Machine-learning estimates, not calculations

At the ML-estimated r²SCAN+rVV10 level, a TiAl₃ (101) [I4/mmm]/Nb₅Ge₃ (110) [I4/mcm] stack shows a work of separation W_sep of 4.08 J/m^2.
According to ML-estimated r²SCAN+rVV10, a TiB₂ (0001) [P6/mmm]/Ta₂N (0001) [P-31m] stack has a work of separation W_sep of 8.86 J/m^2.